Surrogate-model predictions for real and hypothetical materials:

[ML-r2SCAN+rVV10] non-crystalline 71.9ZnO·12.4Ga2O3·15.7WO3 (remark: a learned potential made the glass): density = 5.81 g/cm³
[ML-r2SCAN+rVV10] non-crystalline Sn8Te86S6 (remark: a learned potential made the glass): density = 5.72 g/cm³
[ML-r2SCAN+rVV10] non-crystalline Ge20Te16S64 (remark: a learned potential made the glass): density = 3.15 g/cm³
[ML-r2SCAN] a-Fe44Co43Hf9B4 (remark: a learned potential made the glass): density = 9.13 g/cm³